Please note that all values here are machine-learned estimates of the indicated method's results, not actual calculations or measurements. Some random noise has been added.

Estimated pair binding energy for neutral defects (energy released on pairing) for a defect pair of a Sc interstitial and an Au interstitial in alpha-quartz SiO2 (P3_221, trigonal) (surrogate HSE06 hybrid DFT): 3.6 eV.
Modelling a pair made of a Zn-on-Ga substitution and W in an interstitial position (Zn(Ga)–W(i)) in GaSb (gallium(III) antimonide) with surrogate HSE06 hybrid DFT, one finds that the binding energy (positive if they attract) (between neutral defects) is about 1.1 eV.
If surrogate HSE06 hybrid DFT is used for the cobalt-vacancy pair (CoLa–VO) in hexagonal lanthanum sesquioxide (#164), the resulting E$_{bind}$ (neutral pair from neutral constituents, positive means attraction) is 1.2 eV.
Here the binding energy (positive if they attract) (between neutral defects) for Cl on O's site next to interstitial C in wurtzite ZnO (P63mc) is given by surrogate HSE06 hybrid DFT as 0.3 eV.
For a system consisting of a defect pair of Ba at the Al position and an Al vacancy (Ba_Al–V_Al) in alpha-aluminum(III) oxide (R-3c, no. 167), the surrogate HSE06 hybrid DFT binding energy (positive if they attract) (between neutral defects) is 0.9 eV.
